monoclinic VPd8Cu2 in #12 by ML-r²SCAN => compression modulus 180 GPa
La3BrN in Cmcm by ML-r2SCAN+rVV10 => compression modulus 56 GPa
monoclinic Sr3Ga2P4 in #15 by ML-r2SCAN+rVV10 => compression modulus 54 GPa
trigonal La5Ti4O15 in #165 by ML-r²SCAN => compression modulus 168 GPa